formula	space group	functional	conduction-band effective mass [m_e]
orthorhombic Rb<sub>9</sub>Ba<sub>3</sub>Cd<sub>4</sub>Fe<sub>2</sub>F<sub>27</sub>	Pbca	ML-r2SCAN meta-GGA	0.6